Output of a DFT surrogate for possibly hypothetical materials

Calculations on monoclinic CaZr2N3 in C2/m with ML-r2SCAN meta-GGA yield a net magnetic moment of 0.000 μB per atom.
Calculations on cubic Ca4Cu in Fm-3m with ML-r2SCAN meta-GGA yield an elastic constant (C12) of 15 GPa.
With ML-r²SCAN shifted to the HSE06 gap, we obtain for tetragonal PaTi2Nb3TlBiO14 in P4/nbm a refractive index at long wavelengths of 2.53.
Calculations on rhombohedral Cs3MgI10Br3 in R3m with ML-r²SCAN+rVV10 yield a predicted least direct gap slope with log volume of 1.27 eV.
Calculations on TiGaAs2 in Fm-3m with ML-r2SCAN meta-GGA yield an elastic constant (C12) of 68 GPa.
Calculations on monoclinic AgPdF3 in P2_1/m with ML-r2SCAN meta-GGA yield a density of 6.27 g/cm³.
Calculations on Sr10N5ClF4 in R-3m with ML-r2SCAN meta-GGA yield a predicted least direct gap of 1.92 eV.
With ML-HSE06 hybrid DFT, we obtain for W on Nb's site in BaNbSbO6 in P-31c (remark: further charges may be stable) a transition level below conduction band (+1/0) of 0.90 eV.